melt-quenched amorphous Ge-Zn (17 at.% Zn, balance Ge); ML-r2SCAN (remark: a learned potential made the glass); dielectric constant κ (static): 22.5
melt-quenched amorphous Ta-Ge-Ni-Se (15 at.% Ge, 11 at.% Ni and 9 at.% Se, balance Ta); ML-r2SCAN (remark: a learned potential made the glass); dielectric constant κ (static): 18.8
amorphous Sb67P8Se25; ML-r2SCAN (remark: a learned potential made the glass); dielectric constant κ (static): 41.7
melt-quenched amorphous In-Si-O (cation ratio In:Si = 75:25); ML-r2SCAN (remark: a learned potential made the glass); dielectric constant κ (static): 13.0
melt-quenched amorphous Si-Li-Al-O (cation ratio Si:Li:Al = 72:14:14); ML-r2SCAN (remark: a learned potential made the glass); dielectric constant κ (static): 4.75
melt-quenched amorphous Hf-Te-Al-O (cation ratio Hf:Te:Al = 81:13:6); ML-r2SCAN (remark: a learned potential made the glass); dielectric constant κ (static): 18.1
amorphous S44Nb30Zr15Ti11 oxide; ML-r2SCAN (remark: a learned potential made the glass); dielectric constant κ (static): 13.4
amorphous Fe80Mg20 oxynitride with 27% N; ML-r2SCAN (remark: a learned potential made the glass); dielectric constant κ (static): 15.1
amorphous Hf79Si17Nb4 oxide; ML-r2SCAN (remark: a learned potential made the glass); dielectric constant κ (static): 15.8
amorphous Hf59Te41; ML-r2SCAN (remark: a learned potential made the glass); dielectric constant κ (static): 18.9
amorphous Ge27Sb29Se44; ML-r2SCAN (remark: a learned potential made the glass); dielectric constant κ (static): 24.6
melt-quenched amorphous Mg-Al-Sr-O (cation ratio Mg:Al:Sr = 49:31:20); ML-r2SCAN (remark: a learned potential made the glass); dielectric constant κ (static): 10.3
amorphous Si51Co34Mg15 oxide; ML-r2SCAN (remark: a learned potential made the glass); dielectric constant κ (static): 6.94
amorphous Si48Hf39Zr13 oxide; ML-r2SCAN (remark: a learned potential made the glass); dielectric constant κ (static): 9.8
melt-quenched amorphous P-W-O (cation ratio P:W = 57:43); ML-r2SCAN (remark: a learned potential made the glass); dielectric constant κ (static): 8.1
melt-quenched amorphous Hf-Y-Al-O (cation ratio Hf:Y:Al = 52:43:5); ML-r2SCAN (remark: a learned potential made the glass); dielectric constant κ (static): 18.8
melt-quenched amorphous Si-B-Al-O (cation ratio Si:B:Al = 85:9:6); ML-r2SCAN (remark: a learned potential made the glass); dielectric constant κ (static): 3.84
amorphous Ge39Te51S10; ML-r2SCAN (remark: a learned potential made the glass); dielectric constant κ (static): 24.9
melt-quenched amorphous La-N-H (36 at.% N and 19 at.% H, balance La, 2.407 g/cc); ML-r2SCAN (remark: a learned potential made the glass); dielectric constant κ (static): 19.6
melt-quenched amorphous Y<sub>38.5</sub>Ti<sub>2.5</sub>O<sub>52</sub>N<sub>7.1</sub>; ML-r2SCAN (remark: a learned potential made the glass); dielectric constant κ (static): 19.6
amorphous Al38Ba29B23Si10 oxide; ML-r2SCAN (remark: a learned potential made the glass); dielectric constant κ (static): 8.8
melt-quenched amorphous Zr-Mg-La-O (cation ratio Zr:Mg:La = 66:29:5); ML-r2SCAN (remark: a learned potential made the glass); dielectric constant κ (static): 21.1
melt-quenched amorphous Hf-Ti-La-O (cation ratio Hf:Ti:La = 84:11:5); ML-r2SCAN (remark: a learned potential made the glass); dielectric constant κ (static): 20.3
melt-quenched amorphous Ca-Si-Sr-O (cation ratio Ca:Si:Sr = 59:27:14); ML-r2SCAN (remark: a learned potential made the glass); dielectric constant κ (static): 11.4
melt-quenched amorphous S-Se-In (24 at.% Se and 19 at.% In, balance S); ML-r2SCAN (remark: a learned potential made the glass); dielectric constant κ (static): 11.5
melt-quenched amorphous P-Al-In-O (cation ratio P:Al:In = 39:37:24); ML-r2SCAN (remark: a learned potential made the glass); dielectric constant κ (static): 7.5
melt-quenched amorphous Sn-In-Al-O (cation ratio Sn:In:Al = 49:27:24); ML-r2SCAN (remark: a learned potential made the glass); dielectric constant κ (static): 13.8
melt-quenched amorphous Al-Ta-Hf-O (cation ratio Al:Ta:Hf = 46:44:10); ML-r2SCAN (remark: a learned potential made the glass); dielectric constant κ (static): 13.3
melt-quenched amorphous Al-W-O (cation ratio Al:W = 95:5); ML-r2SCAN (remark: a learned potential made the glass); dielectric constant κ (static): 8.8
melt-quenched amorphous Ti-La-Al-O (cation ratio Ti:La:Al = 45:41:14); ML-r2SCAN (remark: a learned potential made the glass); dielectric constant κ (static): 22.5
melt-quenched amorphous Si-B-O (cation ratio Si:B = 71:29); ML-r2SCAN (remark: a learned potential made the glass); dielectric constant κ (static): 3.65
melt-quenched amorphous Nb-Si-Ta-O (cation ratio Nb:Si:Ta = 52:31:17); ML-r2SCAN (remark: a learned potential made the glass); dielectric constant κ (static): 13.4